Estimates from a network trained on simulations.

ML-HSE06 hybrid DFT predicts that F on Se's site in TeSe2 in R-3m (remark: further charges may be stable) has a charge-state transition level (+/0) referenced to the VBM of 0.4 eV.
ML-DD-RSH-CAM predicts that iridium substituting for vanadium in BVO4 in I4_1/a (remark: further charges may be stable) has a charge-state transition level (+/0) referenced to the VBM of 2.0 eV.
ML-HSE06 hybrid DFT gives chlorine substituting for oxygen in In4GeO8 in C222_1 (remark: further charges may be stable) a charge-state transition level (+/0) referenced to the VBM of 2.7 eV.
ML-DD-RSH-CAM predicts that zirconium substituting for scandium in ScSb in P6_3mc (remark: further charges may be stable) has a charge-state transition level (+/0) referenced to the VBM of 0.7 eV.
ML-r2SCAN with HSE06 band edges predicts that Se on As's site in Ca5In2As6 in Pbam (remark: further charges may be stable) has a charge-state transition level (+/0) referenced to the VBM of 0.7 eV.
ML-HSE06 hybrid DFT predicts that terbium substituting for strontium in Be2SrSb2 in P-3m1 (remark: further charges may be stable; 4f levels left out) has a charge-state transition level (+/0) referenced to the VBM of 0.7 eV.
ML-r2SCAN with HSE06 band edges predicts that Zn on Ba's site in Ba3Ti2Se5S14 in P21/c (remark: further charges may be stable) has a charge-state transition level (+/0) referenced to the VBM of 0.2 eV.
ML-r2SCAN with HSE06 band edges predicts that fluorine substituting for oxygen in GaYTeO6 in P-31c (remark: further charges may be stable) has a charge-state transition level (+/0) referenced to the VBM of 3.8 eV.